Cs₄Mn₃I₁₀ [Cm, monoclinic] was studied in ML-r²SCAN+U+rVV10 (remark: without LO-TO splitting), where its highest Γ-point phonon frequency equals 189 cm⁻¹.

Zr(CN₂)F₂ [I4̄m2, tetragonal] was studied in ML-r²SCANh (remark: without LO-TO splitting), where its highest Γ-point phonon frequency equals 2236 cm⁻¹.

Ra₄BiSbO [I4mm, tetragonal] was studied in ML-r²SCAN+rVV10 (remark: without LO-TO splitting), where its highest Γ-point phonon frequency equals 217 cm⁻¹.

Hg₂GaVO₆ [Pmma, orthorhombic] was studied in ML-r2SCAN meta-GGA (remark: without LO-TO splitting), where its highest Γ-point phonon frequency equals 881 cm⁻¹.

Within ML-r2SCAN meta-GGA, RbDyP₄O₁₂ [C2/c, monoclinic] (remark: without LO-TO splitting) is found to have a highest Γ-point phonon frequency of 1332 cm⁻¹.

Within ML-r²SCAN+U, VPd₂O₆ [P3̄1m, trigonal] (remark: without LO-TO splitting) is found to have a highest Γ-point phonon frequency of 650 cm⁻¹.

Within ML-r2SCAN meta-GGA, Co₅FeS₈ [F4̄3m, cubic] (remark: without LO-TO splitting) is found to have a highest Γ-point phonon frequency of 401 cm⁻¹.

Within ML-r²SCAN+rVV10, Pb₃O₂(SeO₃) [Cmc2₁, orthorhombic] (remark: without LO-TO splitting) is found to have a highest Γ-point phonon frequency of 767 cm⁻¹.

SrPa₂O₆ [P3̄m1, trigonal] was studied in ML-r2SCAN meta-GGA (remark: without LO-TO splitting), where its highest Γ-point phonon frequency equals 633 cm⁻¹.

Within ML-r2SCAN meta-GGA, Cs₃GdB₂O₆ [Pnma, orthorhombic] (remark: without LO-TO splitting) is found to have a highest Γ-point phonon frequency of 1342 cm⁻¹.

Na₆ZnCr₂SiN₈ [R3, rhombohedral] was studied in ML-r2SCAN meta-GGA (remark: without LO-TO splitting), where its highest Γ-point phonon frequency equals 996 cm⁻¹.

Within ML-r²SCAN+U, Sr₃Fe₂O₅Br₂ [I4/mmm, tetragonal] (remark: without LO-TO splitting) is found to have a highest Γ-point phonon frequency of 741 cm⁻¹.

Within ML-r²SCAN+U, Li₄V₂TeWO₁₂ [P2, monoclinic] (remark: without LO-TO splitting) is found to have a highest Γ-point phonon frequency of 959 cm⁻¹.

Hf3GaC2 [P63/mmc] was studied in ML-r2SCAN meta-GGA (remark: without LO-TO splitting), where its highest Γ-point phonon frequency equals 625 cm⁻¹.

Within ML-r²SCAN+rVV10, strontium magnesium fluoride (SrMgF₄) [Cmc2₁, orthorhombic] (remark: without LO-TO splitting) is found to have a highest Γ-point phonon frequency of 546 cm⁻¹.

Sr6Hf3Ge4P8 [P21/m] was studied in ML-r²SCAN+rVV10 (remark: without LO-TO splitting), where its highest Γ-point phonon frequency equals 389 cm⁻¹.